Approximate values: calculated results with some random noise added.

Note that the approximate r2SCAN with HSE06 band edges hole barrier height for RhSn2 on Si(001) (remark: this method failed its lab check) is about 0.80 eV.
Checked the approximate r2SCAN with HSE06 band edges hole barrier height for CrB on ZnO(000-1) (remark: this method failed its lab check) and got about 2.58 eV.
Going by approximate r2SCAN with HSE06 band edges, the hole barrier height for 4H-SiC(0001) with a Pt3Sn overlayer (remark: this method failed its lab check) should be about 1.2 eV.
For the hole barrier height for GaN(0001) with a ScPd2Ga overlayer (remark: this method failed its lab check), the approximate r2SCAN with HSE06 band edges value is 2.4 eV.
With the approximate r2SCAN with HSE06 band edges functional, the hole barrier height for 6H-SiC(000-1) with a VAu2 overlayer (remark: this method failed its lab check) works out to about 2.30 eV.
For InP(110) with a V5Si3 overlayer (remark: this method failed its lab check), the hole barrier height at the approximate r2SCAN with HSE06 band edges level of theory is 1.2 eV.
Modelling R-3m Ti5Al2C3(0001) on P42/nmc ZrO2(001) (remark: this method failed a lab check: a barrier's change between two metals on one substrate) with approximate r2SCAN+rVV10 with HSE06 band edges, one finds that the hole barrier height is 5.81 eV.
[approximate r2SCAN+rVV10 with HSE06 band edges] The hole barrier height for monolayer phosphorene on Ta(110) (remark: the sheet didn't stay whole; this method failed a lab check: a barrier's change between two contacts, against spectra) is 2.0 eV.
This section concerns L12 CuAu3(111) on rhombohedral ZnGeO3(0001) (remark: this method failed a lab check: a barrier's change between two metals on one substrate), whose hole barrier height in approximate r2SCAN+rVV10 with HSE06 band edges is 2.87 eV.
Property: hole barrier height; system: the Be3W–a-HfO2 interface (remark: a learned potential made the glass; doubtful); approximate r2SCAN with HSE06 band edges value: about 4.22 eV.
We consider trigonal Ti2O(0001) on cubic ZrO2(110) (remark: this method failed a lab check: a barrier's change between two metals on one substrate), for which the approximate r2SCAN+rVV10 with HSE06 band edges hole barrier height is about 4.94 eV.
Property: hole barrier height; system: Si(001) with a GdSi2 overlayer, with interfacial Te (remark: this method failed its lab check; 4f levels left out); approximate r2SCAN with HSE06 band edges value: about 0.72 eV.
With exchange and correlation described by approximate r2SCAN+rVV10 with HSE06 band edges, the hole barrier height for Fd-3m TiW(100) [bcc (100)] on I4/mmm Ba2HfS4(001) (remark: this method failed a lab check: a barrier's change between two metals on one substrate) is about 2.52 eV.
